Estimated by a model fitted to DFT

| formula | functional | remark | work of separation [J/m²] |
|---|---|---|---|
| tetragonal Zr2Ni(110)/rhombohedral PdCoO2(01-12) interface | ML-estimated r2SCAN+rVV10 | - | 4.4 |
| cubic LaH2(111)/fluorite-type PtIn2(111) interface | ML-estimated r2SCAN+rVV10 | - | 1.3 |
| hexagonal Ti5Si3(0001)/cubic Xe(111) interface | ML-estimated r2SCAN+rVV10 | this method failed a lab check: work of separation | 0.3 |
| orthorhombic IrGe(011)/hexagonal Ti2InN(0001) interface | ML-estimated r2SCAN+rVV10 | - | 4.4 |